Machine-learning estimates, not calculations

Q: What does estimated r2SCAN+rVV10 give for Ba3V2O8(01-12)/NaTmS2(10-14)?
A: The work of separation is 0.7 J/m².